Predictions of a model fitted to DFT for known or invented materials (not simulated directly)

Within ML-r2SCAN+U, Fe2 H4 Nb1 O8 V1 in P21 (remark: without LO-TO splitting) is found to have a highest phonon wavenumber at q = 0 (without LO–TO splitting) of 3368 cm^-1.